Approximate values: calculated results with some random noise added.

For a film of crystalline Pt3Ir on a-ZrO2, with 2 O/nm² at the interface (remark: a learned potential made the glass), the work of adhesion W_ad for rigid separation at the approximate DFT (r2SCAN) level of theory is 1.83 J m-2.
The approximate DFT (r2SCAN) pairing energy for (Fe_Ga–S_O)^{4+} formed from Fe_Ga^{0} + S_O^{4+} (positive = bound) for the (S_O–Fe_Ga) defect complex in β-Ga2O3 (remark: Fe_Ga–S_O(+4) may not be converged; S_O(+4) may not be converged; the host may rearrange around S_O(+4)) is 0.4 eV.
For the acceptor level (0/1-) below E_c for the (P_Si–Mg_Si) defect complex in α-quartz SiO2 (P3_221), the approximate hybrid DFT (HSE06) value is about 5.94 eV.
Applied to interstitial Cl at the Ge/Si0.25Ge0.75(001) interface (1.59 x 10^14 cm^-2) (remark: another sort of site lies lower; the alloy is an ordered stand-in), approximate hybrid DFT (HSE06) gives the segregation energy E_seg from the Si0.25Ge0.75 interior as -0.04 eV.
The table lists the approximate r2SCAN (VASP, relaxed, k points: 4, spin orbit: False) electron Schottky barrier shift Δφ_Bn for In_Si at the a-Ti0.50Si0.50/Si contact (sample 1, plane 3, site 4, neighbours: 1 Ti, 4 Si) as 0.25 eV.
Note that the approximate LDA (VASP, on a learned potential's structure, mesh ang: 32) segregation energy per defect for a Σ13(510) CSL boundary in Mo decorated interstitially with S in void 1 and O in void 2 is -2.41 eV.
With approximate PBE0, the acceptor ionization energy (0/1-) for the (Na_Zn–Ag_Zn) defect complex in ZnO is 1.16 eV.
With the approximate LDA (VASP, on a learned potential's structure) functional, the segregation energy per defect for a (10-14) ruthenium grain boundary (form 2) containing an interstitial oxygen impurity at position 2 works out to about -2.7 eV.
If you need the segregation energy relative to bulk germanium for N in place of Ge or Si at the interface of Ge on Si0.25Ge0.75(001) (0.79×10¹⁴ per cm²) (remark: another sort of site lies lower; the alloy is an ordered stand-in), approximate DFT (r2SCAN) gives about -0.1 eV.
For In migration by the interstitial mechanism in GeO2 (P3121, α-quartz, charge +1) (remark: The lowest form's or the saddle's largest moves, in the smaller cell and then in HSE06, add up to over 0.8 Å, so HSE06's value is less sure), we find the approximate DFT (r2SCAN) migration energy along [0 0 1] to be about 1.14 eV.
The table lists the approximate hybrid DFT (HSE06) acceptor level (0/1-) below E_c for the (Hf_Y–Al_Y) defect complex in cubic Y2O3 as about 0.6 eV.
For the metastable donor ionization energy (1+/0) for the (V_Al–Hf_Al) defect complex in rhombohedral LaAlO3 (R-3c) (remark: the host may rearrange around Hf_Al–v_Al(+1)), the approximate hybrid DFT (HSE06) value is 4.06 eV.
Property: VBO (MoTeS relative to WSeS); system: WSeS on MoTeS (remark: this method failed a lab check: barrier for holes); approximate r2SCAN+rVV10 with HSE06 band edges value: about -0.53 eV.
Within the approximate DFT (r2SCAN) approximation, the pairing energy for (Al_Zr–Ta_Hf)^{1+} formed from Al_Zr^{0} + Ta_Hf^{1+} (positive = bound) for the (Ta_Hf–Al_Zr) defect complex in HfZrO4 (Pc, atomically ordered alloy) takes the value 0.52 eV.
For the donor ionization energy (1+/0) of Ti on Hf's site in monoclinic HfO2 (P21/c), approximate hybrid DFT (HSE06) yields 5.52 eV.
The predicted CBO (SrHf0.75Sn0.25O3 relative to Sr0.5Pb0.5Hf0.25Sn0.75O3) for the junction between Sr0.5Pb0.5Hf0.25Sn0.75O3 and SrHfxSn1−xO3 (x = 0.75), pseudomorphic on NdScO3(001) (remark: this method failed a lab check: barrier for electrons), using approximate dielectric-dependent hybrid + spin-orbit coupling, is 1.27 eV.
